Machine-learning estimates, not calculations

When a Pt$_{2}$Si (101)/SrMg (111) stack is calculated with surrogate r²SCAN+rVV10, the ideal work of separation is 2.6 J/m2. We ran surrogate r²SCAN+rVV10 on a MgPd (111)/ScPt$_{3}$ (100) stack and found that its ideal work of separation is 3.4 J/m2. When a Mo$_{3}$Te$_{4}$ (01-12)/BeSe (110) stack is calculated with surrogate r²SCAN+rVV10 (remark: this method failed a lab check: work of separation), the ideal work of separation is 0.3 J/m2. When a Ta$_{3}$B$_{2}$ (111)/LaSeF (10-12) stack is calculated with surrogate r²SCAN+rVV10 (remark: this method failed a lab check: work of separation), the ideal work of separation is 1.9 J/m2. We ran surrogate r²SCAN+rVV10 on Fd-3m HfMo2(100) on Fm-3m LuS(100) and found that its ideal work of separation is 2.8 J/m2. We ran surrogate r²SCAN+rVV10 on a Co$_{2}$AlSi$_{2}$ (11-20)/Sc$_{5}$Si$_{3}$ (10-10) stack and found that its ideal work of separation is 3.4 J/m2. When P-3m1 Ti2O(0001) on Pbca ZnSb(010) is calculated with surrogate r²SCAN+rVV10 (remark: this method failed a lab check: work of separation), the ideal work of separation is 2.6 J/m2. When V-terminated aluminium diboride-structured VB$_{2}$ (0001) covered by CuAu (101) is calculated with surrogate r²SCAN+rVV10 (remark: this method has passed no lab check, and failed one on pairs that react), the ideal work of separation is 4 J/m2. When a Tb (0001)/LaRu$_{2}$ (111) stack is calculated with surrogate r²SCAN+rVV10, the ideal work of separation is 3 J/m2. When P63/mmc Mg(10-10) on Fm-3m Ir2P(111) is calculated with surrogate r²SCAN+rVV10, the ideal work of separation is 2.9 J/m2. When molybdenum disilicide-structured MoSi$_{2}$ (101) covered by Y (0001) is calculated with surrogate r²SCAN+rVV10 (remark: this method has passed no lab check, and failed one on pairs that react), the ideal work of separation is 3.4 J/m2. We ran surrogate r²SCAN+rVV10 on a cubic GeTe (110)/Ba$_{2}$SnO$_{4}$ (001) stack and found that its ideal work of separation is 0.6 J/m2. We ran surrogate r²SCAN+rVV10 on a SrMg (111)/V$_{3}$Ge (111) stack and found that its ideal work of separation is 2.3 J/m2. When a V$_{5}$Si$_{3}$ (100)/AuZn (110) stack is calculated with surrogate r²SCAN+rVV10, the ideal work of separation is 3.3 J/m2. When Pm-3n Nb3Sn(100) on F-43m GaN(110) is calculated with surrogate r²SCAN+rVV10 (remark: this method failed a lab check: work of separation), the ideal work of separation is 2.6 J/m2. We ran surrogate r²SCAN+rVV10 on a KF (100)/Rh$_{2}$O$_{3}$ (100) stack and found that its ideal work of separation is 1.4 J/m2. We ran surrogate r²SCAN+rVV10 on a Ru (10-11)/AuSn (0001) stack and found that its ideal work of separation is 3.2 J/m2. We ran surrogate r²SCAN+rVV10 on a PtSn (10-10)/LiO (0001) stack (remark: this method failed a lab check: work of separation) and found that its ideal work of separation is 1.7 J/m2. When P-31c Ti6O(10-10) on P63/mmc Ti2AlC(0001) is calculated with surrogate r²SCAN+rVV10, the ideal work of separation is 3.7 J/m2. When a ScSi (010)/CoPt (101) stack is calculated with surrogate r²SCAN+rVV10, the ideal work of separation is 3 J/m2. When a Zr$_{2}$Se (110)/Au (110) stack is calculated with surrogate r²SCAN+rVV10, the ideal work of separation is 3.3 J/m2. When a RbDyO$_{2}$ (10-14)/RbTmO$_{2}$ (10-14) stack is calculated with surrogate r²SCAN+rVV10, the ideal work of separation is 1.5 J/m2. When a NdPt$_{2}$ (110)/HfMo$_{2}$ (100) stack is calculated with surrogate r²SCAN+rVV10, the ideal work of separation is 4.3 J/m2. We ran surrogate r²SCAN+rVV10 on a Rh (110)/MoP (10-11) stack and found that its ideal work of separation is 4.4 J/m2.